# Properties predicted by machine learning for real and hypothetical materials (not simulated directly)

| Crystal | Symmetry | System | Functional | Remark | Result |
|---|---|---|---|---|---|
| SrScPO | Pmc21 | Sc vacancy, in the growth that favours it most | ML-r2SCAN with HSE06 band edges | further charges may be stable | defect formation enthalpy with the Fermi energy at midgap 3.37 eV |
| BaMg(CO3)2 | R-3 | interstitial H | an ML model of the study of a defect (r2SCAN+rVV10, against HSE06's band edges) | further charges may be stable | defect formation energy for a midgap Fermi level, minimized over the allowed atomic chemical potentials 1.83 eV |
| Bi2S6O21 | P-1, #2 | F-on-O substitution, in the growth that favours it most | ML-r2SCAN with HSE06 band edges | further charges may be stable | defect formation enthalpy with the Fermi energy at midgap 0.66 eV |
| Ba3Sc4O9 | P-1, #2 | Zr-on-Sc substitution, in the growth that favours it most | ML-r2SCAN with HSE06 band edges | further charges may be stable | defect formation enthalpy with the Fermi energy at midgap -1.20 eV |
| Bi3Sb2O5F5 | P312 | In on Bi's site, in the growth that favours it most | ML-r2SCAN with HSE06 band edges | further charges may be stable | defect formation enthalpy with the Fermi energy at midgap 1.16 eV |
| KTlO2 | R-3m, #166 | Al-on-K substitution, in the growth that favours it most | ML-r2SCAN with HSE06 band edges | further charges may be stable | defect formation enthalpy with the Fermi energy at midgap 1.36 eV |
| CeFe4P12 | Im-3, #204 | Sn-on-P substitution, in the growth that favours it most | ML-r2SCAN with HSE06 band edges | further charges may be stable | defect formation enthalpy with the Fermi energy at midgap 1.80 eV |
| CuNbO3 | C2/m, #12 | N-on-O substitution, in the growth that favours it most | ML-r2SCAN with HSE06 band edges | further charges may be stable | defect formation enthalpy with the Fermi energy at midgap 3.06 eV |
| Ag2CdSiSe2S2 | C2, #5 | H interstitial, in the growth that favours it most | ML-r2SCAN with HSE06 band edges | further charges may be stable | defect formation enthalpy with the Fermi energy at midgap 1.40 eV |
| Y4Al4O11 | P1, #1 | Y self-interstitial, in the growth that favours it most | ML-r2SCAN with HSE06 band edges | further charges may be stable | defect formation enthalpy with the Fermi energy at midgap 6.82 eV |
| MgBe4N4 | R-3m | interstitial Mg, in the growth that favours it most | ML-r2SCAN with HSE06 band edges | further charges may be stable | defect formation enthalpy with the Fermi energy at midgap 5.44 eV |
| Rb2PrV3Mo2O16 | Pbcn, #60 | O self-interstitial, in the growth that favours it most | ML-r2SCAN with HSE06 band edges | further charges may be stable | defect formation enthalpy with the Fermi energy at midgap 2.05 eV |
| ordered MgSe0.2Te0.8 | I-4m2, #119 | N-on-Te substitution, in the growth that favours it most | ML-r2SCAN with HSE06 band edges | further charges may be stable | defect formation enthalpy with the Fermi energy at midgap 1.29 eV |
| MoSe2 | R3m, #160 | F-on-Se substitution, in the growth that favours it most | ML-r2SCAN+rVV10 with HSE06 band edges | further charges may be stable | defect formation enthalpy with the Fermi energy at midgap 1.45 eV |
| ScInSe2 | R3m, #160 | Ba-on-Sc substitution, in the growth that favours it most | ML-r2SCAN+rVV10 with HSE06 band edges | further charges may be stable | defect formation enthalpy with the Fermi energy at midgap 1.41 eV |
| Cu2HgSiSe2S2 | Fmm2, #42 | Y-on-Hg substitution, in the growth that favours it most | ML-r2SCAN with HSE06 band edges | further charges may be stable | defect formation enthalpy with the Fermi energy at midgap 1.17 eV |
| Cu2MgO4 | Pca21, #29 | Ni interstitial | an ML model of the study of a defect (r2SCAN, against HSE06's band edges) | further charges may be stable | defect formation energy for a midgap Fermi level, minimized over the allowed atomic chemical potentials 1.36 eV |
| ZnSiN2 | Pna21, #33 | vacancy on the N sublattice, in the growth that favours it most | ML-r2SCAN with HSE06 band edges | further charges may be stable | defect formation enthalpy with the Fermi energy at midgap 3.05 eV |
| Er6Ge4O17 | P2/c, #13 | vacancy on the O sublattice, in the growth that favours it most | ML-r2SCAN with HSE06 band edges | further charges may be stable | defect formation enthalpy with the Fermi energy at midgap 0.82 eV |
| Bi3TaO7 | Cmcm, #63 | vacancy on the Bi sublattice, in the growth that favours it most | ML-r2SCAN with HSE06 band edges | further charges may be stable | defect formation enthalpy with the Fermi energy at midgap 0.36 eV |
| In2O(PO4) | P-1, #2 | Br-on-O substitution, in the growth that favours it most | ML-r2SCAN with HSE06 band edges | further charges may be stable | defect formation enthalpy with the Fermi energy at midgap 1.50 eV |
| Al2Se3 | P3m1, #156 | Br-on-Se substitution, in the growth that favours it most | ML-r2SCAN with HSE06 band edges | further charges may be stable | defect formation enthalpy with the Fermi energy at midgap 0.18 eV |
| Bi10Mo3O24 | C2, #5 | Fe interstitial | an ML model of the study of a defect (r2SCAN, against HSE06's band edges) | further charges may be stable | defect formation energy for a midgap Fermi level, minimized over the allowed atomic chemical potentials 1.15 eV |
| ordered Sr4Si0.5Ge0.5N4 | P1, #1 | Al-on-Si substitution, in the growth that favours it most | ML-r2SCAN with HSE06 band edges | further charges may be stable | defect formation enthalpy with the Fermi energy at midgap 0.55 eV |